Estimated by a model fitted to DFT

Calculations on Al on Si's site next to interstitial N in 4H-SiC in P63mc with estimated HSE06 (remark: shallow levels aren't counted) yield a transition level above valence band (0/-1) of 1.71 eV.
With ML-predicted HSE06, we obtain for niobium substituting for hafnium beside niobium substituting for hafnium in monoclinic HfO2 (remark: shallow levels aren't counted) a ε(-1/-2) − E_V of 4.8 eV.
With surrogate HSE06, we obtain for Na at a Ga site paired with a Sn_Ga substitution in wurtzite GaN in P63mc (remark: shallow levels aren't counted) a transition level for +1/0 relative to the VBM of 0.26 eV.
With ML-predicted HSE06, we obtain for Sr on Si's site next to interstitial H in α-quartz SiO2 (remark: shallow levels aren't counted) a transition level above valence band (-1/-3) of 7.52 eV.